- Si5B24 [P1], interstitial B, in the growth that favours it most: ML-r²SCAN with HSE06 band edges (remark: further charges may be stable) energy of formation for net charge 0 with the electron chemical potential at the VBM 3.76 eV
- BS₂ (boron disulfide) [P2₁/c], Cl(S) center, in the growth that favours it most: ML-r²SCAN+rVV10 with HSE06 band edges (remark: further charges may be stable) energy of formation for net charge 0 with the electron chemical potential at the VBM 1.96 eV
- ordered Ga₀.₅Al₀.₅P [R3m], O(P) center, in the growth that favours it most: ML-r²SCAN with HSE06 band edges (remark: further charges may be stable) energy of formation for net charge 0 with the electron chemical potential at the VBM 2.96 eV
- Li₃LaAs₂ [Pbcn], O(As) center, in the growth that favours it most: ML-r²SCAN with HSE06 band edges (remark: further charges may be stable) energy of formation for net charge 0 with the electron chemical potential at the VBM 1.72 eV
- ordered Ge₀.₅Si₀.₅ [F4̄3m], Li(Ge) center, in the growth that favours it most: ML-r²SCAN with HSE06 band edges (remark: further charges may be stable) energy of formation for net charge 0 with the electron chemical potential at the VBM 2.28 eV
- LaN3O9 [P-1], Cl on O's site, in the growth that favours it most: ML-r²SCAN with HSE06 band edges (remark: further charges may be stable) energy of formation for net charge 0 with the electron chemical potential at the VBM 1.99 eV
- CaZnO2 [Pna21], Ca on Zn's site, in the growth that favours it most: ML-r²SCAN with HSE06 band edges (remark: further charges may be stable) energy of formation for net charge 0 with the electron chemical potential at the VBM 0.55 eV
- SrMg5As4 [P-3m1], Mg on Sr's site, in the growth that favours it most: ML-r²SCAN with HSE06 band edges (remark: further charges may be stable) energy of formation for net charge 0 with the electron chemical potential at the VBM 0.29 eV
- HgGa₄As₄Te [R3m], As(Te) center, in the growth that favours it most: ML-r²SCAN+rVV10 with HSE06 band edges (remark: further charges may be stable) energy of formation for net charge 0 with the electron chemical potential at the VBM 0.73 eV
- HgGa4P4Te [R3m], Hg vacancy, in the growth that favours it most: ML-r²SCAN+rVV10 with HSE06 band edges (remark: further charges may be stable) energy of formation for net charge 0 with the electron chemical potential at the VBM 1.26 eV
- Sb₂S₃ (antimony(III) sulfide) [Pnma], V(Sb) center, in the growth that favours it most: ML-r²SCAN+rVV10 with HSE06 band edges (remark: further charges may be stable) energy of formation for net charge 0 with the electron chemical potential at the VBM 1.39 eV
- ScNbO₄ (scandium orthoniobate) [P2/c], Cl(O) center, in the growth that favours it most: ML-r²SCAN with HSE06 band edges (remark: further charges may be stable) energy of formation for net charge 0 with the electron chemical potential at the VBM 2.43 eV